Surrogate-model predictions

Crystal  Functional  Remark  Work of separation [J/m²]
InGaN2(100) (Pmc21) [wurtzite (11-20)]/CaZn2P2(10-11) (P-3m1) interface  ML-r2SCAN+rVV10  -  1.5
CuAl(10-1) (C2/m)/PtCoO2(0001) (R-3m) interface  ML-r2SCAN+rVV10  -  5.7
NbAs(001) (I41md)/LaPb3(100) (Pm-3m) interface  ML-r2SCAN+rVV10  -  2.9
Fd-3m LuIr2(111) on Pnma SrCO3(001)  ML-r2SCAN+rVV10  this method failed a lab check: work of separation  1.4